Machine-learning estimates, not calculations

surrogate HSE06 run on 4H-SiC (No. 186), Sn_Si-P_Si finished: binding energy of the complex (neutral pair from neutral constituents, energy cost of separating the pair) = 0.03 eV
estimated HSE06 run on GaSb, Hf_Ga-As_Sb (remark: shallow levels aren't counted) finished: (1+/1-) charge transition level above the VBM = 0.76 eV
estimated HSE06 run on Si, Si_i-Cu_i (remark: shallow levels aren't counted) finished: (0/1-) charge transition level above the VBM = 0.95 eV
ML-predicted r²SCAN run on AlN (P63mc), Bi migration by the interstitial mechanism, wurtzite, charge +3 finished: migration barrier = 1.76 eV
ML-estimated HSE06 run on HfSiO4 (No. 141), K_i-P_O (remark: shallow levels aren't counted) finished: (2+/1+) charge transition level above the VBM = 2.49 eV
estimated r²SCAN run on bixbyite Y2O3, N_i diffusion, +3 charge state finished: migration barrier = 0.93 eV
ML-predicted HSE06 run on α-Al2O3 (R-3c), F on O's site next to interstitial O finished: binding energy of the complex (F_O¹⁺ + O_i²⁻ → (F_O-O_i)¹⁻, energy cost of separating the pair) = 2.13 eV
surrogate HSE06 run on monoclinic ZrO2 (P21/c), Mo on Zr's site next to interstitial Co finished: binding energy of the complex (Mo_Zr²⁺ + Co_i¹⁺ → (Mo_Zr-Co_i)³⁺, energy cost of separating the pair) = -0.13 eV
estimated HSE06 run on GaN, Y_Ga-F_N finished: binding energy of the complex (Fermi energy at the valence band edge, energy cost of separating the pair) = 0.51 eV
ML-HSE06 run on α-quartz SiO2 (P3221), vacancy of Si next to interstitial Na finished: binding energy of the complex (V_Si⁴⁻ + Na_i¹⁺ → (V_Si-Na_i)³⁻, energy cost of separating the pair) = 5.39 eV
surrogate HSE06 run on tetragonal rutile SnO2, Li_i-W_Sn finished: binding energy of the complex (W_Sn²⁺ + Li_i¹⁺ → (W_Sn-Li_i)³⁺, energy cost of separating the pair) = -0.6 eV
ML-predicted HSE06 run on monoclinic Ga2O3, Fe_i-Zr_Ga finished: binding energy of the complex (Zr_Ga¹⁺ + Fe_i²⁺ → (Zr_Ga-Fe_i)³⁺, energy cost of separating the pair) = -0.78 eV